Machine-learning estimates, not calculations

## C2/m CoGe(110)/Im-3m Ta(110) junction
ML-estimated r²SCAN+rVV10 results
work of interfacial separation: 4.73 J/m²

## R-3c TeO3(12-32)/R-3m NaRhO2(10-14) junction
ML-estimated r²SCAN+rVV10 results
work of interfacial separation: 1.69 J/m²